## Tl₃PdF₆ (Fmmm)
ML-DFT-r2SCAN results
hole effective mass mp*: 1.85 m_0

## Cs₃HgBr₅ (Pnma)
ML-r2SCAN+rVV10 results
hole effective mass mp*: 6.6 m_0